Estimates for ideal, clean interfaces

a ZnTe(111)A/KSmS2(0001) stack was studied in ML-estimated r²SCAN+rVV10, where its work of separation W_sep equals 0.29 J m-2.
Fd-3m ScNi2(110) on P3221 SiO2(01-11) was studied in ML-estimated r²SCAN+rVV10 (remark: this method failed a lab check: work of separation), where its work of separation W_sep equals 3.07 J m-2.
P63/mcm Zr5Al3C(0001) on Fddd TiGe2(001) was studied in ML-estimated r²SCAN+rVV10, where its work of separation W_sep equals 3.2 J m-2.
a TiSb2(112)/PtTe2(0001) stack was studied in ML-estimated r²SCAN+rVV10, where its work of separation W_sep equals 0.72 J m-2.
a Cs2PbCl6(110)/Ca2Si(011) stack was studied in ML-estimated r²SCAN+rVV10, where its work of separation W_sep equals 2.04 J m-2.
Within ML-estimated r²SCAN+rVV10, a WSe2(0001)/AlInP2(112) [zincblende (110)] stack is found to have a work of separation W_sep of 0.27 J m-2.
a FePt(001)/Mo2B(211) stack was studied in ML-estimated r²SCAN+rVV10, where its work of separation W_sep equals 5.08 J m-2.
Pm-3m Ni3Si(100) on P6/mmm FeSn(20-21) was studied in ML-estimated r²SCAN+rVV10, where its work of separation W_sep equals 3.49 J m-2.